{"formula": "Ir₂Si on AlGaSb₂(001)", "xc": "ML-r²SCAN", "interface energy [J/m²]": 0.5}
{"formula": "Bi₄Ge₅OsO₁₈", "sg": "#1", "case": "point defect V_{O}", "xc": "ML-r2SCAN with HSE06 band edges", "remark": "further charges may be stable", "transition level above valence band (+1/0) [eV]": 1.2}
{"formula": "(010) Ca₂Gd₁₈Mg₂U₃O₄₀ surface", "sg": "#5", "xc": "ML-r2SCAN+U+rVV10", "surface energy [J/m2]": 1.4}
{"formula": "Ca₄Y₃Ni₁₆B", "sg": "#191", "xc": "ML-r²SCAN", "shear modulus [GPa]": 54}
{"formula": "Ga₀.₇₅In₀.₂₅As/In₀.₂₅Al₀.₇₅As₀.₃₁₂₅P₀.₆₈₇₅ heterostructure (substrate: InP(001))", "xc": "ML-HSE06+SOC", "remark": "this method failed a lab check", "hole barrier from the first layer into the second [eV]": 0.5}
{"formula": "a-(BaO)₀.₅₈(SiO₂)₀.₂₈(HfO₂)₀.₁₄", "xc": "ML-r²SCAN", "remark": "a learned potential made the glass", "static dielectric constant": 13}
{"formula": "PrZr₃InO₉", "sg": "#10", "xc": "ML-r2SCAN+rVV10", "remark": "4f levels left out", "estimated band gap [eV]": 3.7}
{"formula": "AuBO₃", "sg": "#190", "case": "point defect V_{O}[0], oxygen-rich environment", "xc": "ML-r²SCAN", "defect formation energy [eV]": 2.4}
{"formula": "(11-20) AgScSe₂ surface", "sg": "#160", "xc": "an ML model of the study of adsorption in HSE06 (starting from r2SCAN's structures)", "adsorption energy of Cl by HSE06 [eV]": -0.3}
{"formula": "a-(HfO₂)₀.₇₂₆(Al₂O₃)₀.₂₄₈(La₂O₃)₀.₀₂₅", "xc": "ML-r2SCAN+rVV10", "remark": "a learned potential made the glass", "density [g/cm³]": 7.4}
{"formula": "KRbTa2As2H6O12", "sg": "P-1", "case": "(11-1) surface", "xc": "ML-r2SCAN+rVV10", "ionization energy [eV]": 6.4}
{"formula": "GeBi₄CO₁₀", "sg": "#164", "case": "point defect V_{Bi}[0], bismuth-rich environment", "xc": "ML-r²SCAN", "defect formation energy [eV]": 5.6}
{"formula": "Mg₃WN₄", "sg": "#26", "xc": "ML-r2SCAN+rVV10", "hole mass [m_e]": 2.3}
{"formula": "Cs₃Sc₇S₁₂", "sg": "#7", "xc": "ML-HSE", "estimated band gap [eV]": 2.4}
{"formula": "Zn₂Hg₃Pb₅F₃₀", "sg": "#2", "xc": "ML-r²SCAN", "mean electron mass [m_e]": 0.6}
{"formula": "TlCu₂F₄", "sg": "#15", "xc": "ML-r²SCAN", "energy of formation [eV/atom]": -1.7}
{"formula": "BeGaAsTe", "sg": "#24", "xc": "ML-r²SCAN", "electronic permittivity": 9}
{"formula": "MgInGa₅S₈", "sg": "#62", "case": "300 K", "xc": "ML-r2SCAN+rVV10", "isotopically pure lattice thermal conductivity [W/(m K)]": 3.2}
{"formula": "a-Si₀.₈₅Al₀.₁₅O₀.₇₅₂N₀.₇₈₂", "xc": "ML-r2SCAN+rVV10", "remark": "a learned potential made the glass", "Young's modulus [GPa]": 171}
{"formula": "ZnIn₂Se₂S₂", "sg": "#1", "case": "point defect P_{S}, under the most favorable growth conditions for the defect", "xc": "ML-r2SCAN+rVV10 with HSE06 band edges", "remark": "further charges may be stable", "formation energy with Fermi level in mid gap [eV]": 1.2}
{"formula": "Sc₄CS", "sg": "#74", "xc": "ML-r²SCAN", "plasma frequency [eV]": 2.2}
{"formula": "AmZn₃P₃", "sg": "#194", "xc": "ML-r²SCAN", "estimated band gap [eV]": 0.0}
{"formula": "CaAl₂ on SiGe(110)", "xc": "ML-r²SCAN", "interface energy [J/m²]": 0.4}
{"formula": "(221) Sc₂FeNiC surface", "sg": "#123", "xc": "ML-r²SCAN", "work function [eV]": 3.3}